Properties predicted by machine learning for known or invented materials (not first-principles results).

formula & space group & system & functional & remark & result \\
\hline
TaPt2 on Si(111) & - & - & ML-r²SCAN with HSE06 band edges & this method failed a lab check & electron barrier height 0.68 eV \\
non-crystalline Si14.5Al13.8Sr11O60.7 & - & - & ML-r2SCAN & a learned potential made the glass & ΔEf -3.15 eV atom⁻¹ \\
NaMoBr6 (sodium molybdenum bromide) & R-3m, rhombohedral & - & ML-r²SCAN+U+rVV10 & - & compression modulus 16.3 GPa \\
TiS2 (titanium sulfide) & P-3m1, trigonal & H interstitial defect & ML-HSE06 & further charges may be stable & (0/+) charge transition level above the VBM 0.62 eV \\
amorphous Ti65Ta26Se9 oxide & - & - & ML-r2SCAN & a learned potential made the glass & estimated band gap (tail states included) 2.87 eV \\
Ba8AgN2 (barium silver nitride) & C2/m, monoclinic & - & ML-r²SCAN+rVV10 & - & estimated band gap 0.00 eV \\
Fm-3m LaTe(100) with a Pm-3m ScAl3(100) overlayer & - & - & ML-r²SCAN+rVV10 & this method failed a lab check & ideal work of separation 1.40 J/m2 \\
Na4V2O7 (sodium vanadium oxide) & C2/m, monoclinic & - & ML-r2SCAN & - & CBM effective mass 8.9 m_e \\
bilayer InOF & - & - & ML-r²SCAN+rVV10 & this method failed a lab check & W_sep 0.380 J/m2 \\
P-421c Pd4Se(100) on Fm-3m NaF(100) & - & - & ML-r²SCAN+rVV10 with HSE06 band edges & this method failed a lab check & electron barrier height 3.89 eV \\
Rb2Cu2ThSe4 (rubidium copper thorium selenide) & C2/m, monoclinic & - & ML-r2SCAN & - & high-frequency dielectric constant ε∞ 5.94 \\
Pnma Ca2Si(100)/Pm-3m BaSnO3(100) heterointerface, fit 2 & - & - & ML-r²SCAN+rVV10 with HSE06 band edges & - & band offset VBM(Ca2Si) − VBM(BaSnO3) 3.32 eV \\
interface between Pb(111) and rhombohedral trifluoride-structured AlF3(01−12) & - & - & ML-r²SCAN+rVV10 with HSE06 band edges & - & electron barrier height 1.34 eV \\
interface between CuZn(110) and ilmenite-structured MgTiO3(0001) & - & - & ML-r²SCAN+rVV10 with HSE06 band edges & - & electron barrier height 1.99 eV \\
amorphous B61Nb39 oxide & - & - & ML-r²SCAN with HSE06's shift & a learned potential made the glass; this method failed a lab check & estimated optical band gap (Tauc) 4.47 eV \\
Ba2Mg2Cd2NiO7 & R-3m & - & ML-r2SCAN & - & compression modulus 120 GPa \\